{"compound": "I in hcp Co at 800 K", "method": "ML-r²SCAN", "free energy of solute segregation to grain boundaries [eV]": -1.14}
{"compound": "MgGeP2", "space_group": "I-42d", "system": "Mg migration by the interstitial mechanism, charge: 2, path: the easiest", "method": "ML-r2SCAN on a learned potential's paths", "migration energy [eV]": 0.44}
{"compound": "Be4Zr", "space_group": "I4/mmm", "system": "(105) face", "method": "ML-r²SCAN", "work function φ [eV]": 4.12}
{"compound": "amorphous Si41La36Y23 oxide", "method": "ML-HSE", "remark": "a learned potential made the glass", "predicted band gap E_g including band-tail states [eV]": 5.61}